{"compound": "RuAl (110) on a LaScO3 (001) (orthorhombic perovskite type) substrate", "method": "ML-r2SCAN+rVV10 with HSE06 band edges", "n-type SBH [eV]": 2.36}
{"compound": "Os (0001) on a SiC (10−10) (4H structure) substrate", "method": "ML-r2SCAN+rVV10 with HSE06 band edges", "n-type SBH [eV]": 1.83}
{"compound": "Re (0001) on a Sn-terminated SrSnO3 (010) (orthorhombic perovskite type) substrate", "method": "ML-r2SCAN+rVV10 with HSE06 band edges", "n-type SBH [eV]": 0.72}
{"compound": "Au(001) on LaInO3(010) (orthorhombic perovskite structure)", "method": "ML-r2SCAN+rVV10 with HSE06 band edges", "n-type SBH [eV]": 2.59}
{"compound": "TiAl (101) on an In2O3 (110) (bixbyite structure) substrate", "method": "ML-r2SCAN+rVV10 with HSE06 band edges", "n-type SBH [eV]": -0.59}
{"compound": "Pd(001) on Li2SiO3(100) (lithium metasilicate structure)", "method": "ML-r2SCAN+rVV10 with HSE06 band edges", "n-type SBH [eV]": 3.72}
{"compound": "Ru(0001) on Sr2TiO4(001) (K2NiF4 structure)", "method": "ML-r2SCAN+rVV10 with HSE06 band edges", "n-type SBH [eV]": 0.83}
{"compound": "Mo (110) on an YVO4 (100) (zircon type) substrate", "method": "ML-r2SCAN+rVV10 with HSE06 band edges", "n-type SBH [eV]": 0.36}
{"compound": "Re (0001) on an YPO4 (100) (zircon type) substrate", "method": "ML-r2SCAN+rVV10 with HSE06 band edges", "n-type SBH [eV]": 3.59}
{"compound": "Pb (111) on a LiAlO2 (100) (γ-LiAlO2 type) substrate", "method": "ML-r2SCAN+rVV10 with HSE06 band edges", "n-type SBH [eV]": 2.32}
{"compound": "Pb (111) on a BaF2 (111) (fluorite type) substrate", "method": "ML-r2SCAN+rVV10 with HSE06 band edges", "n-type SBH [eV]": 3.37}
{"compound": "Zn (0001) on a Zr-terminated SrZrO3 (010) (orthorhombic perovskite type) substrate", "method": "ML-r2SCAN+rVV10 with HSE06 band edges", "n-type SBH [eV]": 1.88}
{"compound": "W (110) on an In2O3 (01−12) (corundum structure) substrate", "method": "ML-r2SCAN+rVV10 with HSE06 band edges", "n-type SBH [eV]": -0.62}
{"compound": "Pd (001) on a LaPO4 (010) (monazite type) substrate", "method": "ML-r2SCAN+rVV10 with HSE06 band edges", "n-type SBH [eV]": 4.20}
{"compound": "Na (110) on a BeO (11−20) (wurtzite type) substrate", "method": "ML-r2SCAN+rVV10 with HSE06 band edges", "n-type SBH [eV]": 3.53}
{"compound": "Tl (0001) on an YF3 (001) (β-YF3 type) substrate", "method": "ML-r2SCAN+rVV10 with HSE06 band edges", "n-type SBH [eV]": 3.84}
{"compound": "Ru (0001) on a MgF2 (100) (rutile type) substrate", "method": "ML-r2SCAN+rVV10 with HSE06 band edges", "n-type SBH [eV]": 3.03}
{"compound": "Au (111) on a NaCl (001) (rock salt type) substrate", "method": "ML-r2SCAN+rVV10 with HSE06 band edges", "n-type SBH [eV]": 3.72}
{"compound": "CuAu (101) on a Si3N4 (10−10) (β-silicon nitride structure) substrate", "method": "ML-r2SCAN+rVV10 with HSE06 band edges", "n-type SBH [eV]": 3.92}
{"compound": "Al (001) on a SiO2 (100) (rutile structure) substrate", "method": "ML-r2SCAN+rVV10 with HSE06 band edges", "n-type SBH [eV]": 2.30}
{"compound": "Ru(0001) on V2O5(001) (shcherbinaite structure)", "method": "ML-r2SCAN+rVV10 with HSE06 band edges", "n-type SBH [eV]": 0.48}
{"compound": "TiAl(101) on Nb2O5(111) (B-type pentoxide structure)", "method": "ML-r2SCAN+rVV10 with HSE06 band edges", "n-type SBH [eV]": 0.26}
{"compound": "Ag (111) on a GaPO4 (01−12) (berlinite type) substrate", "method": "ML-r2SCAN+rVV10 with HSE06 band edges", "n-type SBH [eV]": 2.51}
{"compound": "Ba (110) on a PbF2 (110) (fluorite type) substrate", "method": "ML-r2SCAN+rVV10 with HSE06 band edges", "n-type SBH [eV]": 1.34}
{"compound": "Cr (110) on a BaO-terminated BaTiO3 (001) (cubic perovskite type) substrate", "method": "ML-r2SCAN+rVV10 with HSE06 band edges", "n-type SBH [eV]": 0.37}
{"compound": "AgMg (110) on a ZrO2 (100) (polar orthorhombic hafnia structure) substrate", "method": "ML-r2SCAN+rVV10 with HSE06 band edges", "n-type SBH [eV]": 1.00}
{"compound": "Bi(0001) on NaF(110) (rock salt structure)", "method": "ML-r2SCAN+rVV10 with HSE06 band edges", "n-type SBH [eV]": 4.17}
{"compound": "CuZn (110) on a SrF2 (110) (fluorite type) substrate", "method": "ML-r2SCAN+rVV10 with HSE06 band edges", "n-type SBH [eV]": 3.88}
{"compound": "Ta (110) on a Si3N4 (10−10) (α-silicon nitride structure) substrate", "method": "ML-r2SCAN+rVV10 with HSE06 band edges", "n-type SBH [eV]": 3.43}
{"compound": "Ni (111) on a BaWO4 (101) (scheelite type) substrate", "method": "ML-r2SCAN+rVV10 with HSE06 band edges", "n-type SBH [eV]": 2.50}
{"compound": "Nb (110) on a MgWO4 (010) (wolframite type) substrate", "method": "ML-r2SCAN+rVV10 with HSE06 band edges", "n-type SBH [eV]": 0.51}
{"compound": "Cu (001) on a BeO (10−10) (wurtzite type) substrate", "method": "ML-r2SCAN+rVV10 with HSE06 band edges", "n-type SBH [eV]": 5.17}